Machine-learning estimates, not calculations

| crystal | method | remark | work of separation [J/m2] |
|---|---|---|---|
| cubic YMg (100) deposited on cubic Cu3VSe4 (100) | estimated r2SCAN+rVV10 | this method failed a lab check: work of separation | 2.3 |
| orthorhombic Co2Si (001) deposited on rhombohedral ZnSnF6 (01-12) | estimated r2SCAN+rVV10 | this method failed a lab check: work of separation | 0.68 |
| cubic LaMg3 (110) deposited on tetragonal TiAl (001) | estimated r2SCAN+rVV10 | - | 2.68 |
| V (110) on top of RuO2 (101) | estimated r2SCAN+rVV10 | this method has passed no lab check, and failed one on pairs that react | 5.8 |
| R-3m PdCoO2(01-12) on Im-3m Na(110) | estimated r2SCAN+rVV10 | - | 1.59 |
| SnSe (010) (Cmcm) deposited on orthorhombic Ba2ZnAs2 (010) | estimated r2SCAN+rVV10 | - | 0.65 |
| rhombohedral CdCl2 (0001) deposited on cubic ScPdSb (100) | estimated r2SCAN+rVV10 | - | 0.4 |
| Fm-3m Co(100) on P-62m SrAs(10-10) | estimated r2SCAN+rVV10 | this method failed a lab check: work of separation | 2.2 |